Estimates for ideal, clean interfaces

scandium vanadate (100) covered by nickel antimonide (0001) by estimated r2SCAN+rVV10 (remark: this method failed a lab check: work of separation) -> work of separation 1.4 J/m²
Pm-3m SrMg(110) on I-42d MgSiAs2(100) by estimated r2SCAN+rVV10 (remark: this method failed a lab check: work of separation) -> work of separation 1.9 J/m²
magnesium tungstate (010) covered by hafnium(10-10) by estimated r2SCAN+rVV10 (remark: this method failed a lab check: work of separation) -> work of separation 2.2 J/m²
Pd2Ge(10-10) covered by TiGa3(112) by estimated r2SCAN+rVV10 -> work of separation 2.7 J/m²
Na2PtO2(010) covered by calcium selenide (100) by estimated r2SCAN+rVV10 -> work of separation 0.7 J/m²
HfRu(110) covered by SrPd5(10-10) by estimated r2SCAN+rVV10 -> work of separation 4.4 J/m²
P-62m TaN(10-10) on P21/m HfTe3(001) by estimated r2SCAN+rVV10 -> work of separation 1.9 J/m²
P63/mmc Sr(10-10) on P3121 AlPO4(0001) by estimated r2SCAN+rVV10 (remark: this method failed a lab check: work of separation) -> work of separation 2.3 J/m²
lanthanum monoselenide (100) covered by Sc3InN(100) by estimated r2SCAN+rVV10 -> work of separation 1.9 J/m²
nickel monosilicide (210) covered by CuAu(101) by estimated r2SCAN+rVV10 (remark: this method has passed no lab check, and failed one on pairs that react) -> work of separation 2.6 J/m²
cubic gallium nitride (100) covered by zirconium trialuminide (001) by estimated r2SCAN+rVV10 (remark: this method failed a lab check: work of separation) -> work of separation 4.1 J/m²
KHoS2(10-14) covered by Nb3Te(100) by estimated r2SCAN+rVV10 (remark: this method failed a lab check: work of separation) -> work of separation 1.2 J/m²